Neural-network predictions for possibly hypothetical materials (not simulated directly).

Sr4In3Ga6GePt2 (space group Amm2) by ML-r²SCAN -> optical reflectivity R at 633 nm 57.9 %
Sn2CuSm2 (space group C2/m) by ML-r²SCAN -> DOS(E_F) 0.412 per eV per atom